Properties predicted by machine learning for materials that may not exist (not calculations):

| Formula | Space group | Case | Method | Remark | Result |
|---|---|---|---|---|---|
| hexagonal Al3 Te1 Zr5(11-20) surface | P63/mcm, No. 193 | - | ML-DFT-r2SCAN | - | surface energy 1.63 J/m2 |
| Y5Bi4Te | I4/m | (110) surface | ML-r²SCAN+rVV10 | - | work function 3.37 eV |
| orthorhombic As2 Be1 Si1(101) surface | C222, No. 21 | - | ML-DFT-r2SCAN | - | ionization energy 5.33 eV |
| Pd(111) on WO3(−101) (monoclinic tungsten trioxide structure) | - | - | ML-r²SCAN+rVV10 with HSE06 band edges | - | electron barrier 0.11 eV |
| amorphous Ge18Sb48Se34 | - | - | ML-r²SCAN+rVV10 | a learned potential made the glass | formation energy -0.02 eV/atom |
| orthorhombic La1 N7 W2 Y2 | Cmc21, No. 36 | N antisite on the Y site | ML-DFT-HSE06 | further charges may be stable | transition level above valence band (+1/0) 0.96 eV |
| garnet-type Ca3Zn3Te2O12 | - | Li on the Zn site | ML-r²SCAN with HSE06 band edges | further charges may be stable | transition level above valence band (0/-1) 1.16 eV |
| Al11B6HW3 | P42/nmc | - | ML-DFT-r2SCAN | without LO-TO splitting | highest zone-center phonon frequency 872 cm-1 |
| hexagonal Cd1 Mg2 Se2 Te1 | P63mc, No. 186 | missing Se atom, in the growth that favours it most | ML-r²SCAN+rVV10 with HSE06 band edges | further charges may be stable | formation energy with Fermi level in mid gap 1.85 eV |
| monoclinic Ge1 Hf1 O6 Zn2(100) surface | P21/c, No. 14 | from the bulk band edges | ML-DFT-HSE06 | - | ionization energy 8.09 eV |
| single-layer ZrSe2/AuAl2 (111) interface | - | - | ML-r²SCAN+rVV10 | - | unrelaxed work of separation 0.85 J/m² |
| film of AlInAs2 (112) [zincblende (110)] on rhombohedral Ga2O3 (10-11), fit 2 | - | - | ML-r²SCAN+rVV10 with HSE06 band edges | - | valence offset (film less substrate) 3.52 eV |
| monoclinic scandium(III) selenide (Sc2Se3) | C2/m, No. 12 | (20-3) face | ML-RPBE | - | adsorption energy of OH by RPBE 0.41 eV |
| tetragonal Ag1 Cd1 Cu1 S4 Si1 | I-4, No. 82 | Rh on the Si site | ML-DD-RSH-CAM | further charges may be stable | transition level above valence band (0/-1) 1.81 eV |
| C13H13Br3O3 | P-1 | - | ML-DFT-HSE06 | - | estimated band gap 4.17 eV |
| tetragonal Ba1 In5 Y4(001) surface | P4/mmm, No. 123 | - | an ML model of the study of adsorption in HSE06+D4 (starting from r²SCAN's structures) | - | adsorption energy of CH3 by HSE06+D4 0.29 eV |